Machine-learning estimates, not calculations

estimated HSE06 run on 2H-WSe2, substitutional I on the Se sublattice paired with Si in place of one W atom (remark: shallow levels aren't counted) finished: 0/-1 ionization level above the VBM = 0.27 eV
estimated HSE06 run on zinc-blende CdTe, Cu on the Cd site paired with interstitial C (remark: shallow levels aren't counted) finished: transition level above valence band (+1/-1) = 0.89 eV
ML-predicted HSE06 run on bixbyite Sc2O3, 1NN complex of P substituting for Sc with an empty Sc lattice site (remark: shallow levels aren't counted) finished: E(+3/+2) − E_VBM = 0.37 eV
ML-estimated HSE06 run on 4H-SiC, complex of Ga substituting for Si and a Zn_Si substitution finished: neutral-state association energy = 0.28 eV
ML-predicted HSE06 run on zinc-blende InP (F-43m), substitutional Ti on the In site directly beside a single Cd atom replacing In (remark: shallow levels aren't counted) finished: 0/-1 thermodynamic level (from VBM) = 1.33 eV
ML-HSE06 run on zinc-blende GaAs (F-43m), nearest-neighbour pair of substitutional Ca on the Ga site and N at an interstitial site (remark: shallow levels aren't counted) finished: 0/-1 transition level relative to the CBM (downward) = 0.64 eV
ML-estimated HSE06 run on zircon, ZrSiO4, substitutional Y on the Zr site and one Te atom in place of a host O atom side by side finished: equilibrium binding energy at the valence band's top = 1.7 eV
ML-estimated HSE06 run on polar orthorhombic HfO2, In_Hf-La_Hf complex (remark: shallow levels aren't counted) finished: distance of the 0/-2 level below the conduction band = 4.89 eV
ML-HSE06 run on MgO (Fm-3m), B on Mg's site next to interstitial N (remark: shallow levels aren't counted) finished: transition level above valence band (-1/-2) = 6.19 eV
estimated HSE06 run on c-BN, interstitial F beside a N vacancy (remark: shallow levels aren't counted) finished: position of the -1/-2 level above the VBM = 5.62 eV
ML-estimated HSE06 run on wurtzite AlN, Nb on Al's site next to Ti on Al's site finished: binding energy (positive if they attract) (Nb_Al(0) + Ti_Al(0) → Nb_Al–Ti_Al(0)) = 0.63 eV
ML-HSE06 run on tetragonal SrTiO3, Sr monovacancy with Mo on the Sr sublattice as its nearest neighbour (remark: shallow levels aren't counted) finished: distance of the 0/-1 level below the conduction band = 0.82 eV
surrogate HSE06 run on baddeleyite (ZrO2), one N atom in an interstitial position as a nearest neighbour of one Si atom in place of a host Zr atom finished: energy gain upon Si_Zr(0) + N_i(+1) → Si_Zr–N_i(+1) = 1.43 eV
surrogate HSE06 run on bulk 2H-MoS2, single C interstitial paired with one H atom in an interstitial position at nearest-neighbour distance finished: binding energy (positive if they attract) (C_i(0) + H_i(0) → C_i–H_i(0)) = 2.17 eV
estimated HSE06 run on In0.5Ga0.5As, with In and Ga in alternate (001) planes (the real alloy is mostly random), complex of Ag replacing a Ga atom and an extra, interstitial Be atom finished: binding energy evaluated at the valence band's top = 1.15 eV
ML-HSE06 run on YOF (R-3m), Sr substituting Y and migrating via a Y vacancy in the -4 charge state, rhombohedral finished: activation energy for migration = 2.88 eV